Q: What does ML-DFT (r2SCAN) give for trigonal NiInCrF6 in P312?
A: The estimated Eg is 2.37 eV.

Q: What does ML-DFT (r2SCAN) give for La2CuMg3 in Fmmm?
A: The estimated Eg is 0.00 eV.